Wherever a method is named below, the value is a machine-learned estimate of what it would give, not a calculation or measurement. Some random noise has been added.

We consider the scandium interstitial bound to a single Sn4V defect in diamond cubic silicon (Fd-3m), for which the ML-estimated DFT-HSE06 interstitial trapping energy (energy before capture minus energy after, neutral charge states throughout) is about 1.4 eV.
For B on Si's site next to W on Si's site in zinc-blende SiGe (F-43m, an ordered alloy), we find the ML-estimated DFT-HSE06 complex binding energy for neutral defects (positive = bound) to be -0.6 eV.
The short answer is that the ML-estimated DFT-HSE06 binding energy E_b for neutral defects (isolated defects minus complex) for interstitial Pd next to interstitial Zr in zinc-blende SiGe (F-43m, an ordered alloy) is 1.0 eV.
If ML-estimated DFT-HSE06 is used for scandium at an interstitial site added to a vacant site bordered by four Te in substitutional positions in diamond cubic Si (Fd-3m), the resulting incremental binding energy (separate cluster and interstitial minus the combined complex, all neutral) is 0.36 eV.
Using ML-estimated DFT-HSE06, we find that the pair binding energy (neutral defects, positive means attraction) for the (Sc_Si–Fe_Si) defect complex in zinc-blende SiGe (chemically ordered alloy) is 0.4 eV.
ML-estimated DFT-HSE06 association energy for neutral defects (positive if bound) for Ag on Ge's site next to Bi on Ge's site in diamond-cubic Ge (Fd-3m): 1.1 eV.
As for the S3V cluster in diamond-cubic Ge (Fd-3m) after capturing palladium at an interstitial site, the attachment energy (one extra neutral interstitial joining a neutral cluster, positive if bound) with ML-estimated DFT-HSE06 comes out at 2.1 eV.
When F_{Ge}-Ru_{i} in germanium is treated with ML-estimated DFT-HSE06, the pairing energy for neutral defects (energy released on pairing) is 2.4 eV.
The ML-estimated DFT-HSE06 number for the pairing energy for neutral defects (positive if bound) of the hafnium-yttrium pair (Hf_i–Y_Ge) in zinc blende SiGe (chemically ordered alloy) is 2.5 eV.
As for the In-Bi pair (In_{Si}–Bi_{Si}) in Si (silicon), the binding energy of the complex for neutral defects (positive means attraction) with ML-estimated DFT-HSE06 comes out at 1.3 eV.
The table lists the ML-estimated DFT-HSE06 total neutral-cluster binding energy for the BiSb3V complex in silicon as about 6.5 eV.
The ML-estimated DFT-HSE06 neutral-interstitial binding energy for the defect in diamond-cubic Ge (Fd-3m) made by adding one fluorine atom in an interstitial position to the vacancy-centred C3V cluster is 2.50 eV.
For the binding energy (positive if they attract) (between neutral defects) of a complex of Ta in an interstitial position and Cr in an interstitial position (Ta_i–Cr_i) in diamond-cubic Ge, ML-estimated DFT-HSE06 yields 1.8 eV.
At the ML-estimated DFT-HSE06 level, the overall binding energy for a monovacancy with one C and one Te substituted in its first shell in diamond-cubic Ge (Fd-3m) (remark: all defects neutral) is about 2.7 eV.
The predicted binding energy (positive if they attract) (between neutral defects) for substitutional Re on the Si site paired with F at an interstitial site in zinc-blende Si₀.₅Ge₀.₅ (an ordered alloy), using ML-estimated DFT-HSE06, is 1.0 eV.
In the case of Ni on Ge's site next to interstitial Mn in zinc-blende SiGe (F-43m, an ordered alloy), the binding energy (positive if they attract) (between neutral defects) from ML-estimated DFT-HSE06 is 1.87 eV.
Property: stepwise interstitial binding energy; system: the complex formed when a single nitrogen interstitial joins the SeV cluster in diamond-cubic germanium (remark: all defects neutral); ML-estimated DFT-HSE06 value: 3.2 eV.
We consider the sodium-ruthenium pair (Na_i–Ru_i) in α-germanium, for which the ML-estimated DFT-HSE06 binding energy (neutral defects, positive = bound) is about 1.0 eV.
